Properties predicted by machine learning for possibly hypothetical materials:

When the LaRh2B2C(112) surface [I4/mmm, tetragonal] is calculated with ML-r2SCAN, the O adsorption energy (r2SCAN) is -1.19 eV.
We ran ML-r2SCAN with HSE06 band edges on a NiZn/AlGaN2(10-10) Schottky junction (remark: this method failed a lab check) and found that its electron Schottky barrier is 2.07 eV.
We ran ML-r2SCAN with HSE06 band edges on Lu3Si5 on H-terminated diamond(110) (remark: this method failed a lab check) and found that its electron Schottky barrier is 4.78 eV.
When GeV2MoO10 [Cm, monoclinic] is calculated with ML-PBEsol+U (remark: without LO-TO splitting), the maximum zone-center phonon frequency (no LO-TO splitting) is 1033 cm⁻¹.
We ran ML-r2SCAN+rVV10 on Hg4Sn23 [I-43m, cubic] and found that its formation enthalpy is 0.07 eV atom⁻¹.
We ran ML-r2SCAN+rVV10 on IrO2(100) (P4_2/mnm)/SnO2(110) (P4_2/mnm) (remark: this method failed a lab check) and found that its work of separation is 2.02 J/m2.
We ran ML-r2SCAN on a neutral Al vacancy (V_Al) in CaGaAlS4 [Cmcm, orthorhombic] (Al-rich conditions) and found that its defect formation enthalpy ΔHf is 5.54 eV.
We ran ML-HSE06 on an O vacancy (V_O) in YGaTeO6 [P2_1, monoclinic] (remark: further charges may be stable) and found that its (+/0) level relative to the valence band maximum is 2.16 eV.
We ran ML-r2SCAN on YbRhGe [Pnma, orthorhombic] and found that its ωp is 2.51 eV.
When the ordered Hf0.25Ti0.75O2(001) surface [P-1, triclinic] is calculated with ML-r2SCAN, the ionization potential (IP) is 7.69 eV.
We ran ML-r2SCAN on InY7N8 [Cm, monoclinic] and found that its average linear thermal expansion coefficient at 300 K is 8.2 ppm/K.
When Be6Zn4I15Cl5 [Cm, monoclinic] is calculated with ML-r2SCAN+rVV10, the formation enthalpy is -0.89 eV atom⁻¹.
We ran ML-r2SCAN on a-ZrO2 covered by Ca3Pt, interfacial oxygen 4.5 nm⁻² (remark: a learned potential made the glass; this method failed a lab check) and found that its EWF is 3.53 eV.
When Zr3IrSi3 [C2/m, monoclinic] is calculated with ML-r2SCAN, the modulus of rigidity (G) is 99 GPa.
When Cs and Cu on each other's sites in Cs3CuWS5 [P21/m] (charge: 0) is calculated with ML-r2SCAN+rVV10, the ΔE for site exchange of a nearby atom pair is 2.53 eV.
When the Ag2F(10-10) (P-3m1)/Bi2Se3(0001) (R-3m) contact is calculated with ML-r2SCAN+rVV10 with HSE06 band edges (remark: this method failed a lab check), the electron Schottky barrier is -0.88 eV.
When CuUF6 [P4/nmm, tetragonal] is calculated with ML-r2SCAN+U, the predicted bandgap energy is 0.13 eV.
When the POCl2(100) surface [C2, monoclinic] (from the bulk band edges) is calculated with ML-r2SCAN+rVV10, the ionization potential (IP) is 7.39 eV.
We ran ML-r2SCAN+rVV10 on HfSe2 monolayer/TiN(100) and found that its rigid work of separation is 0.90 J/m2.
We ran an ML model of a dielectric-dependent hybrid + SOC on β-In0.5Ga1.5O3/β-Al1.25In0.25Ga0.5O3 on β-Al0.5In0.5GaO3(010) (remark: this method failed a lab check) and found that its conduction band offset of the second layer with respect to the first layer is 1.10 eV.
We ran ML-r2SCAN with HSE06 band edges on antisite Si on the Ag sublattice (Si_Ag) in AgGaSiO4 [I-4, tetragonal] (remark: further charges may be stable) and found that its (+/0) level relative to the valence band maximum is 3.15 eV.
We ran ML-r2SCAN on the Ti2CoAl2Si(100) surface [Cmcm, orthorhombic] and found that its E_vac − EF is 4.26 eV.
We ran ML-HSE06 + SOC on AlAs0.9375Sb0.0625/HgSe0.75Te0.25 on GaAs(001) (remark: this method failed a lab check) and found that its conduction band offset of the second layer with respect to the first layer is -1.25 eV.
When Rb4Cr3PoMoO10 [P-1, triclinic] is calculated with ML-r2SCAN (remark: without LO-TO splitting), the maximum zone-center phonon frequency (no LO-TO splitting) is 780 cm⁻¹.
When amorphous Ta0.84Al0.14Ge0.02O2.35 is calculated with ML-r2SCAN with HSE06's shift (remark: a learned potential made the glass; this method failed a lab check), the predicted Eg (Tauc) is 4.74 eV.
When Ca5Mg5Sn3Ge2 [R3, rhombohedral] is calculated with ML-r2SCAN, the formation enthalpy is -0.59 eV atom⁻¹.
We ran ML-r2SCAN on Hf5Nb2Si3Ni6Sn4 [R3, rhombohedral] and found that its modulus of rigidity (G) is 87 GPa.
We ran ML-r2SCAN+rVV10 on Cu3Au(111) on YB6(111) (remark: this method failed a lab check) and found that its work of separation is 1.94 J/m2.
We ran an ML model of a learned potential on amorphous Ge6S17Sb34Se43 and found that its density ρ is 4.69 g cm⁻³.
We ran ML-r2SCAN with HSE06's shift on amorphous Al15As49Se36 (remark: a learned potential made the glass; this method failed a lab check) and found that its predicted Eg (Tauc) is 1.39 eV.
We ran an ML model of a learned potential on amorphous Al0.86Sr0.09Si0.05O1.48 and found that its density ρ is 3.06 g cm⁻³.
When LuAl3Te6 [P-31c, trigonal] is calculated with ML-r2SCAN+rVV10, without spin-orbit coupling, over all directions, the CBM effective mass is 0.69 mₑ.